Ga$_{2}$Se$_{3}$ (Cc, No. 9), point defect Mn$_{\mathrm{Ga}}$
functional: an ML model of the study of a defect (r2SCAN, against HSE06's band edges, with one trapped carrier's self-interaction removed)
remark: further charges may be stable
defect's formation energy in mid-gap, under the growth that favours it: 0.11 eV